Output of a DFT surrogate for real and hypothetical materials.

a-Si0.42Y0.33Hf0.25O1.84 | ML-r2SCAN+rVV10 (remark: a learned potential made the glass) | energy of formation -3.46 eV/atom
orthorhombic LaNiZn4 (space group Cmcm) | ML-r2SCAN | resistivity ρ at 300 K 42.9 μΩ·cm
cubic rubidium hydride (space group Fm-3m) | ML-r2SCAN+rVV10 | hole effective mass 1.09 m0
Mg2SeS (space group R3m) | ML-r2SCAN+rVV10 | mean κ_lat at 300 K with no phonon–isotope scattering (r2SCAN phonon BTE) 20.5 W/mK